| formula | symmetry | system | method | remark | result |
|---|---|---|---|---|---|
| Cr2CaSr7O12 | #155 | - | ML-DFT-r2SCAN | without LO-TO splitting | highest-frequency Γ mode without LO–TO splitting 626 cm⁻¹ |
| Al2CaBa2As4 | #12 | potassium dopant on a barium site | ML-r²SCAN+rVV10 with HSE06 band edges | further charges may be stable | (0/−) CTL above the VBM 0.0 eV |
| La0.5Bi0.5Al0.5Sc0.5O3–lanthanum scandate heterointerface, strained to Sr0.5Pb0.5HfO3 (001) | - | - | an ML model of a dielectric-dependent hybrid+SOC | this method failed a lab check | ΔEv (La0.5Bi0.5Al0.5Sc0.5O3 relative to LaScO3) 0.5 eV |
| Na4CaHf2ZnO8 | P2/m | - | ML-r²SCAN+U and HSE06 | - | static dielectric constant ε0 19 |
| CrZn2Y3(01-13) slab | #164 | - | ML-r²SCAN+rVV10 | - | WF 3.4 eV |
| a-Sc0.7Lu0.3O1.5 | - | - | ML-DFT-r2SCAN | a learned potential made the glass | static dielectric constant 18 |
| dysprosium chloride (021)/silicon (111) stack | - | - | ML-r²SCAN+rVV10 with HSE06 band edges | 4f levels left out | ΔEv (DyCl3 relative to Si) -3.2 eV |
| Al2O3 | C2/m | interstitial Br | an ML model of the study of a defect (r²SCAN, against HSE06's band edges) | further charges may be stable | defect formation energy (DFE) with EF at the center of the band gap, under defect-favoring growth conditions 8.1 eV |
| Sr2DyTaO6 | I4/m | neutral O vacancy, O-rich | ML-DFT-r2SCAN | - | formation energy 7.1 eV |
| In0.5625Al0.3125Ga0.125P/In0.875Ga0.125P on GaAs(001) | - | - | ML-HSE06+SOC | this method failed a lab check | ΔEv (In0.5625Al0.3125Ga0.125P relative to In0.875Ga0.125P) -0.3 eV |
| palladium disulfide (001)/Bi2TeO6 (010) stack | - | - | ML-r²SCAN+rVV10 with HSE06 band edges | - | ΔEv (PdS2 relative to Bi2TeO6) 2.0 eV |
| zirconium carbide (110) (rock salt type) with a cadmium (0001) overlayer | - | - | ML-r²SCAN+rVV10 | this method failed a lab check | separation work 2.4 J/m^2 |
| Ti2C2F | #139 | - | ML-DFT-r2SCAN | - | unscreened plasma frequency ωp from the r²SCAN functional 4.2 eV |
| amorphous Ca0.9Ga0.1O1.05 on gallium nitride | - | - | ML-r²SCAN with hybrid band edges | a learned potential made the glass; this method failed a lab check | conduction-band offset ΔEc (barrier for electrons) 1.0 eV |
| Pt2HfMg | #147 | - | ML-r²SCAN+rVV10 | - | formation energy -1.0 eV atom⁻¹ |
| CaPb electrode on amorphous hafnium oxide, with 4.5 interfacial O atoms per nm² | - | - | ML-DFT-r2SCAN | a learned potential made the glass; this method failed a lab check | metal gate effective work function 3.7 eV |